{"formula": "C1 Hf1 N4 Sc4", "sg": "R-3m", "case": "(11-23) face", "xc": "ML-r²SCAN", "E_ads(N) from r2SCAN [eV]": -0.67}
{"formula": "LaDyO3", "sg": "P21/m", "case": "La vacancy, in the growth that favours it most", "xc": "ML-r²SCAN with HSE06 band edges", "remark": "further charges may be stable", "formation energy with the Fermi level at midgap [eV]": 2.35}